Surrogate-model predictions

Q: What does ML-estimated r2SCAN+rVV10 give for R32 Ni3Se2(10-11) on P6/mmm ThNi2(0001)?
A: The work of separation is 2.2 J/m².

Task: estimate the ML-estimated r2SCAN+rVV10 result for La (001)/rock salt-type TaN (110) (remark: this method has passed no lab check, and failed one on pairs that react).
Answer: work of separation 3.2 J/m²

Task: estimate the ML-estimated r2SCAN+rVV10 result for HoS (100) deposited on CoSn (0001).
Answer: work of separation 2 J/m²

Q: What does ML-estimated r2SCAN+rVV10 give for CaBr₂ (010) deposited on PbCl₂ (100)?
A: The work of separation is 0.3 J/m².

Q: What does ML-estimated r2SCAN+rVV10 give for LaPt₂ (110) deposited on Pt₃Si (101̄)?
A: The work of separation is 3.9 J/m².

Task: estimate the ML-estimated r2SCAN+rVV10 result for YB₂ (101̄0) deposited on LaPt₂ (111).
Answer: work of separation 3.7 J/m²

Task: estimate the ML-estimated r2SCAN+rVV10 result for Ir (111) deposited on LaOF (100) (remark: this method failed a lab check: work of separation).
Answer: work of separation 1.1 J/m²

Q: What does ML-estimated r2SCAN+rVV10 give for SnO (001) deposited on LaFeO₃ (100)?
A: The work of separation is 0.5 J/m².

Q: What does ML-estimated r2SCAN+rVV10 give for Pm-3m Ti3AlC(110) on Fm-3m HoTe(100)?
A: The work of separation is 2.3 J/m².

Q: What does ML-estimated r2SCAN+rVV10 give for Ce (111)/MgF₂ (101) (remark: this method failed a lab check: a work of adhesion's change between two substrates)?
A: The work of separation is 0.8 J/m².

Q: What does ML-estimated r2SCAN+rVV10 give for CoAl (110)/α-silicon nitride-type Si₃N₄ (0001) (remark: this method failed its lab check)?
A: The work of separation is 2.4 J/m².

Q: What does ML-estimated r2SCAN+rVV10 give for Pm-3n Mo3Ga(110) on Pnma ThS2(011) (remark: this method failed a lab check: work of separation)?
A: The work of separation is 2.5 J/m².

Task: estimate the ML-estimated r2SCAN+rVV10 result for Cu₃Al (100) deposited on Ag₂BaSnS₄ (100) (remark: this method failed a lab check: work of separation).
Answer: work of separation 1.1 J/m²

Q: What does ML-estimated r2SCAN+rVV10 give for CoSi₂ (111) deposited on Nb₃Au (111)?
A: The work of separation is 4.1 J/m².

Q: What does ML-estimated r2SCAN+rVV10 give for Fm-3m Rh2P(110) on Cmcm YGe3(021)?
A: The work of separation is 2.7 J/m².

Q: What does ML-estimated r2SCAN+rVV10 give for Pm-3m YbHg(110) on P21/c As2Se3(010) (remark: this method failed a lab check: work of separation)?
A: The work of separation is 1.8 J/m².